Estimated by a model fitted to DFT

- Pm-3m RuAl(110) on P-31m PbSb2O6(10-11): estimated r2SCAN+rVV10 (remark: this method failed a lab check: work of separation) work of separation 2.21 J/m²
- Bi(0001) coating on VSi2(0001) (C40 type): estimated r2SCAN+rVV10 (remark: this method has passed no lab check, and failed one on pairs that react) work of separation 0.99 J/m²
- I41/amd ScPO4(100) on I41/amd TbPO4(100): estimated r2SCAN+rVV10 work of separation 1.82 J/m²
- I-42d CuGaSe2(110) on P21/c Sr2B2O5(100): estimated r2SCAN+rVV10 work of separation 0.56 J/m²
- Pm-3m MgAg(110)/P21/m ZrTe3(001) junction: estimated r2SCAN+rVV10 work of separation 0.96 J/m²
- Fd-3m Bi2Ru2O7(100) on C2/m AlNbO4(20-1): estimated r2SCAN+rVV10 (remark: this method failed a lab check: work of separation) work of separation 1 J/m²
- Fm-3m Pt(111) on P4/mmm FePt(100): estimated r2SCAN+rVV10 work of separation 4.54 J/m²
- Pb(001) coating on MoSi2(110) (molybdenum disilicide type): estimated r2SCAN+rVV10 (remark: this method has passed no lab check, and failed one on pairs that react) work of separation 1.4 J/m²
- P-3m1 Sc2C(0001)/I-42d CdGeAs2(101) junction: estimated r2SCAN+rVV10 (remark: this method failed a lab check: work of separation) work of separation 2.12 J/m²
- I4/mcm Hf2Ge(211) on Pm-3m RuAl(110): estimated r2SCAN+rVV10 work of separation 4.05 J/m²
- P-3m1 PdTe2(0001)/Fm-3m Co2MnGe(111) junction: estimated r2SCAN+rVV10 work of separation 2.71 J/m²
- Pm-3m TiIr3(110) on C2/m Zn2V2O7(021): estimated r2SCAN+rVV10 (remark: this method failed a lab check: work of separation) work of separation 2.35 J/m²
- C2/c Cu6Sn5(001)/P4/nmm CuMnAs(001) junction: estimated r2SCAN+rVV10 work of separation 2.56 J/m²
- Cmcm YSi(111)/P63mc CdSe(10-10) junction: estimated r2SCAN+rVV10 (remark: this method failed a lab check: work of separation) work of separation 0.97 J/m²
- Pm-3n Nb3Sn(110)/R-3c GaF3(01-12) junction: estimated r2SCAN+rVV10 (remark: this method failed a lab check: work of separation) work of separation 1.91 J/m²
- Fm-3m TaN(100)/Cmcm VB(111) junction: estimated r2SCAN+rVV10 work of separation 3.2 J/m²